Estimates for ideal, clean interfaces

Within ML-predicted r2SCAN+rVV10, aluminum niobate (001) [C2/m] on magnesium selenide (100) [Fm-3m] is found to have a separation work of 0.34 J m⁻². cobalt(100) [Fm-3m] on lithium bromide (100) [Fm-3m] was studied in ML-predicted r2SCAN+rVV10 (remark: this method failed a lab check: work of separation), where its separation work equals 0.44 J m⁻². Within ML-predicted r2SCAN+rVV10, tantalum(100) [Im-3m] on cadmium diphosphide (010) [Pna2_1] (remark: this method failed a lab check: work of separation) is found to have a separation work of 3.41 J m⁻². Within ML-predicted r2SCAN+rVV10, tantalum hemicarbide (0001) [P-3m1] on yttrium fluorosulfide (0001) [P6_3/mmc] (remark: this method failed a lab check: work of separation) is found to have a separation work of 1.27 J m⁻².